A fitted model's guesses for possibly hypothetical materials (not first-principles results).

ML-r²SCAN+rVV10 predicts that KMgTeCl7 (C2/c) has an effective mass of holes of 6.2 m₀.

ML-r²SCAN gives Ba2Mg2SiNiH12 (P-1, no. 2) an effective mass of holes of 1.57 m₀.

ML-r²SCAN+rVV10 gives CaMg3Cd8Br24 (Ibam, no. 72) an effective mass of holes of 4.0 m₀.

ML-r²SCAN predicts that Cs2W7O22 (C2/m, no. 12) has an effective mass of holes of 4.0 m₀.

ML-r²SCAN predicts that Tl2GeF8 (I4/mmm) has an effective mass of holes of 2.36 m₀.

ML-r²SCAN+U gives PbMnOsO6 (P312, no. 149) an effective mass of holes of 1.03 m₀.

ML-HSE06 gives BiIrO3 (Fd-3m, no. 227) an effective mass of holes of 1.11 m₀.

ML-r²SCAN+U+rVV10 predicts that RbBaUBr6 (P-31c, no. 163) has an effective mass of holes of 41 m₀.